Estimates, from a fitted model

Columns: ML-estimated smallest direct gap [electron volts]; ML-estimated low-frequency dielectric constant; ML-estimated modulus of rigidity [GPa]; ML-estimated thermal conductivity [W/(m K)]
P-3m1 GaBi2S3 = 0.98, 44.8, 18.6, 0.89
GeS0.69Se0.31 = 1.44, 20.7, 22.0, 1.44
Ag₂In₂SnO₆ = 2.28, 12.5, 43.0, 3.82
ErWN₃ = 2.45, 20.8, 67, 6.2
Ge₀.₅₁Sn₀.₄₉S = 1.47, 24.9, 20.6, 1.09
C2/c Ag₂ZrO₃ = 2.72, 17.0, 32.6, 1.51
SmEr2IO4 = 4.93, 13.4, 37.7, 2.42
AlC₃S₂I₅N = 2.84, 5.7, 5.1, 0.97
Ba₃W₂N₆ = 2.22, 19.6, 34.7, 3.15
BaCeCoO₃ = 1.54, 22.2, 46.8, 1.91
Co₄O₃ = 1.77, 11.5, 53, 7.3
Zn2CuGaSe4 = 1.86, 9.9, 29.4, 4.72
Sr0.971Al0.029S = 4.36, 9.8, 34.1, 6.0
LiAl₂ZnInF₁₂ = 8.61, 6.4, 37.9, 2.48
EuS₂ = 1.50, 14.2, 33.1, 2.52
As3IrGe3 = 1.11, 23.5, 64, 5.5
Rb₂AgBi(ClBr₂)₂ = 2.93, 12.5, 8.6, 0.358
Sr₃Ga₃N₅ = 2.90, 17.2, 52, 3.97
BiSeCl = 1.74, 37.4, 12.7, 0.98
Hg₃As₂S₈ = 2.33, 17.4, 13.5, 0.82
Cd₀.₉₅Be₀.₀₅Se = 1.87, 9.8, 16.4, 3.67
Pnma Ge₀.₉₇Sn₀.₀₃S = 1.54, 21.2, 22.0, 1.65
ZnGeO₂ = 3.63, 10.8, 31.0, 4.22
P4₂/mnm PtO₁.₈S₀.₂ = 1.35, 10.1, 50, 9.7
RbRuBi = 0.57, 14.6, 11.5, 2.24
GeS₀.₇Se₀.₃ = 1.45, 20.7, 21.9, 1.44
R-3 NbAlZn2O6 = 4.77, 20.0, 80, 2.72
Ga₂C₆H₈N₆O = 4.99, 4.09, 7.2, 2.38
Eu₃Si₂Ag₂Se₈ = 2.14, 11.5, 18.8, 0.79
Ga₀.₁₃Fe₁.₈₇O₃ = 2.23, 21.0, 74, 8.3
Al4GaIn5N10 = 2.93, 10.7, 84, 14.5
Sr3Ag2Sn8Se3S11 = 1.65, 28.5, 20.7, 0.53